Learned estimates of DFT results (not first-principles results)

GdP2 (space group P6/mmm, no. 191) | ML-DFT-r2SCAN | lowest of the three principal unscreened plasma energies 2.59 eV
SrRhPtSi (space group Cmcm, no. 63) | ML-DFT-r2SCAN | lowest of the three principal unscreened plasma energies 2.65 eV
MoRh2Pt4 (space group C2/m, no. 12) | ML-DFT-r2SCAN | lowest of the three principal unscreened plasma energies 3.88 eV
Ra4SnBi (space group Pna21) | ML-DFT-r2SCAN | lowest of the three principal unscreened plasma energies 0.82 eV
La2TaFe3Si4 (space group P-4m2) | ML-DFT-r2SCAN | lowest of the three principal unscreened plasma energies 1.48 eV
ScTiCoRh (space group P4mm, no. 99) | ML-DFT-r2SCAN | lowest of the three principal unscreened plasma energies 3.47 eV
La4Hf2Mn7Al2Pt4 (space group P4mm, no. 99) | ML-DFT-r2SCAN | lowest of the three principal unscreened plasma energies 1.29 eV
Hf2Mg2Co3Cu8Rh3 (space group Cmce, no. 64) | ML-DFT-r2SCAN | lowest of the three principal unscreened plasma energies 2.66 eV
La2GaSe4 (space group Cmcm, no. 63) | ML-r2SCAN+rVV10 | lowest of the three principal unscreened plasma energies 0.75 eV
Sr2Pd4ZnGe3 (space group P-4m2, no. 115) | ML-DFT-r2SCAN | lowest of the three principal unscreened plasma energies 3.73 eV
SrScNi2P2 (space group P-3m1) | ML-DFT-r2SCAN | lowest of the three principal unscreened plasma energies 0.88 eV
LaCdIn2 (space group Cmcm) | ML-DFT-r2SCAN | lowest of the three principal unscreened plasma energies 3.04 eV
La3Mg4Sn4 (space group Immm, no. 71) | ML-DFT-r2SCAN | lowest of the three principal unscreened plasma energies 1.97 eV
La4Ru2Sc3 (space group C2/m, no. 12) | ML-DFT-r2SCAN | lowest of the three principal unscreened plasma energies 2.03 eV
Sr2MgNi4Rh3 (space group Amm2, no. 38) | ML-DFT-r2SCAN | lowest of the three principal unscreened plasma energies 2.22 eV
Y2ScMgO (space group P4/mmm, no. 123) | ML-DFT-r2SCAN | lowest of the three principal unscreened plasma energies 2.90 eV